* NbCo4Cu in F-43m: ML-r²SCAN reflectance (650 nm) 60 %
* AuNb13O33 in C2/m: ML-r2SCAN shifted to the HSE06 gap birefringence at long wavelengths 0.07
* Immm Sr2PdO3(001) on F-43m GaP(110): ML-r2SCAN+rVV10 with HSE06 band edges conduction offset (film less substrate) 0.2 eV
* LaAg2Ga3 in P4/mbm: ML-r²SCAN elastic constant (C11) 120 GPa
* Fd-3m Pd13Te3(110) on P21/c ZrO2(11-1): ML-r2SCAN+rVV10 interface dipole 0.3 eV
* amorphous Mo71Ta29 oxide: ML-r2SCAN with HSE06's shift (remark: a learned potential made the glass; this method failed a lab check) refractive index at 633 nm 1.99
* niobium subnitride in Pnma: ML-r²SCAN permittivity at 633 nm (ε1) 4
* Li7O3F in C2221: ML-r²SCAN r2SCAN gap without the coupling 5.2 eV